## amorphous Ge16Si14Se70
ML-r2SCAN+D3 results
remark: a learned potential made the glass
E_form: -0.25 eV atom⁻¹

## amorphous gallium-niobium-antimony-selenium (17 at.% Ga, 4 at.% Nb, 19 at.% Sb and 60 at.% Se)
ML-r2SCAN+D3 results
remark: a learned potential made the glass
E_form: -0.40 eV atom⁻¹

## amorphous Ge14S5Se61Te20
ML-r2SCAN+D3 results
remark: a learned potential made the glass
E_form: -0.03 eV atom⁻¹

## amorphous Ti19.7Si13.7O66.7
ML-r2SCAN results
remark: a learned potential made the glass
E_form: -2.93 eV atom⁻¹